Surrogate-model predictions for possibly hypothetical materials (not simulated directly)

We ran ML-DFT (r2SCAN) on a (21$\bar{3}$1) slab of V$_{6}$CsSe$_{7}$ in R$\bar{3}$, No. 148 and found that its specific surface energy is 0.49 J/m^2. We ran ML-DFT (r2SCAN) on a (0001) slab of Sn$_{3}$Ag in P6$_{3}$/mmc, No. 194 and found that its specific surface energy is 0.40 J/m^2. When a (10$\bar{1}$0) slab of Bi$_{3}$Zn$_{3}$Ca$_{10}$ in P$\bar{6}$2m, No. 189 is calculated with ML-r2SCAN+rVV10, the specific surface energy is 0.68 J/m^2. When a (010) slab of hafnium diarsenide (HfAs$_{2}$) in Pnnm, No. 58 is calculated with ML-DFT (r2SCAN), the specific surface energy is 1.06 J/m^2. When a (001) slab of CrPdK$_{4}$O$_{6}$ in C2, No. 5 is calculated with ML-r2SCAN+rVV10, the specific surface energy is 0.57 J/m^2. When a (10$\bar{1}$2) slab of Ho$_{2}$Sc$_{2}$Re$_{3}$Si$_{3}$W$_{2}$ in P6$_{3}$mc, No. 186 is calculated with ML-DFT (r2SCAN), the specific surface energy is 2.16 J/m^2. We ran ML-DFT-PBEsol on the (100) surface of Au4Al in P213 and found that its specific surface energy is 1.12 J/m^2. We ran ML-DFT (r2SCAN) on the (110) surface of LiGe4P4 in I4/m and found that its specific surface energy is 0.34 J/m^2.